| Crystal | Space group | Case | Functional | Energy required to interchange two atoms on nearby lattice sites [eV] |
|---|---|---|---|---|
| PbCd$_2$Cs$_4$Ge | Amm2, #38 | Cs–Pb antisite pair, charge: 0 | ML-r2SCAN | 1.23 |
| MgIr3Sn7 | R-3c | Ir and Sn on each other's sites, charge: 0 | ML-r2SCAN | 2.66 |
| Rh$_5$La$_6$ | Pnnm, #58 | La–Rh antisite pair, charge: 0 | ML-r2SCAN | 3.08 |
| MgHgSe$_2$ | Pmn2$_1$, #31 | Mg–Hg antisite pair, charge: 0 | ML-r²SCAN+rVV10 | -0.01 |
| GeSe$_2$ | Pa$\bar{3}$, #205 | Ge–Se antisite pair, charge: 0 | ML-r2SCAN | 1.36 |
| InB$_3$P$_4$ | I$\bar{4}$2m, #121 | In–B antisite pair, charge: 0 | ML-r2SCAN | 2.55 |
| Na5MoO4N | P-1 | N and Na on each other's sites, charge: 0 | ML-r2SCAN | 3.72 |
| C$_{18}$H$_{16}$O$_4$ | P$\bar{1}$, #2 | H–C antisite pair, charge: 0 | ML-r2SCAN | 0.97 |
| Fe5B2P | I4/mcm | B and Fe on each other's sites, charge: 0 | ML-r2SCAN | 3.29 |
| La5CrPb3 | P-62m | Pb and Cr on each other's sites, charge: 0 | ML-r2SCAN | 0.77 |
| LiSiSbO5 | Pbcn | Si and Sb on each other's sites, charge: 0 | ML-r2SCAN | 2.86 |
| Ta$_2$BaO$_6$ | Pnma, #62 | Ba–Ta antisite pair, charge: 0 | ML-r2SCAN | 6.63 |